# Approximate values from a learned model for materials that may not exist (not first-principles results)

ML-r2SCAN with HSE06 band edges run on cubic Bi3Al5O12 (Ia-3d, No. 230), nickel interstitial defect, in the growth regime where the defect forms most readily (remark: further charges may be stable) finished: defect formation enthalpy with the Fermi energy at midgap = 3.56 eV